However they are worded, all statements below give machine-learned estimates of the named method's results, not calculations or measurements. Some random noise has been added.

With ML-r²SCAN, the interfacial work of separation (both surfaces relaxed, impurity retained by the one that binds it more strongly) for Ba(110) on MgSiN₂(100) with 13.5 atoms of Cl per square nanometre where the two meet (remark: not checked against measurements) is 0.13 J m⁻².
In this work, the binding energy (positive if they attract) (between neutral defects) for Br on O's site next to P on O's site in theta-Al2O3 (C2/m) at the ML-HSE level is 2.5 eV.
Within the ML-r²SCAN approximation, the interfacial work of separation for the TiN(001)/NiSi₂(110) boundary decorated with an amount of B equivalent to 0.39 ML (remark: not checked against measurements) takes the value about 1.64 J m⁻².
With the ML-r²SCAN+rVV10 functional, the work of separation (relaxed, with the impurity staying on whichever surface gives the lower energy) for the CuZn(110)/La₂O₃(0001) junction incorporating 0.31 ML of Cl (remark: this method failed a lab check: a work of adhesion's change between two substrates) works out to 0.7 J m⁻².
The ML-r²SCAN number for the interfacial work of separation (both surfaces relaxed, impurity retained by the one that binds it more strongly) of Pt(001) in contact with IrO₂(100) across an interface containing 3.5e14 N atoms per square centimetre (remark: not checked against measurements) is 1.9 J m⁻².
Within ML-HSE, the binding energy (positive if they attract) (between neutral defects) for a substitutional zirconium dopant paired with a substitutional zirconium dopant in Ge comes to 1.99 eV.
The work of separation for Re(0001) in contact with Hf-terminated SrHfO₃(010) across an interface containing 0.87 ML of H (remark: not checked against measurements), according to ML-r²SCAN, is 0.0 J m⁻².
Property: interface segregation energy (lowest-energy interface site minus semiconductor bulk site); system: a single Ti interstitial at the buried interface of Mo₂C-covered SiGe(001) (remark: an idealized interface); ML-r²SCAN value: about -2.68 eV.
The ML-r²SCAN prediction for the segregation energy (dopant energy at the best interface site minus that inside the semiconductor) of the Se_Si substitutional defect at the interface of Si(001) with an overlayer of LaZn₄ (relaxed from COD 2018489) (remark: an idealized interface) is -3.23 eV.
Within ML-r²SCAN, the interfacial dopant segregation energy for one Al atom in an interstitial position at the Re/Ge(110) interface (remark: an idealized interface) comes to -3.1 eV.
ML-HSE predicts the total association energy (energy released when the vacancy and all dopants come together, all species neutral) for a cluster of one In and two Te substituted next to a vacancy in diamond-cubic Ge (Fd-3m) to be about 5.53 eV.
